These calculated values have been blurred a little, so none is exact.

System: F on O's site next to a vacancy of Al in rhombohedral LaAlO3 (R-3c) (remark: the host may rearrange around F_O–v_Al(0)); functional: approximate HSE06; binding energy (positive if they attract) (between neutral defects): about 5.03 eV.
In approximate HSE06, the binding energy (positive if they attract) (between neutral defects) associated with the complex formed by an O vacancy defect and an O vacancy defect (VO–VO) in anatase titanium dioxide (#141) is about -0.78 eV.
Using approximate HSE06, we find that the binding energy (positive if they attract) (between neutral defects) for Ga on Si's site next to interstitial Na in diamond cubic Si (Fd-3m) is 1.55 eV.
For S on O's site next to S on O's site in wurtzite ZnO (P63mc), we find the approximate HSE06 binding energy (positive if they attract) (between neutral defects) to be about 0.69 eV.
Approximate HSE06 puts the binding energy (positive if they attract) (between neutral defects) for Zn on Si's site next to interstitial O in diamond cubic Si (Fd-3m) at 1.1 eV.
Property: binding energy (positive if they attract) (between neutral defects); system: the complex formed by Mg on the Ga site and a N vacancy defect (MgGa–VN) in GaN (gallium nitride); approximate HSE06 value: 3.62 eV.
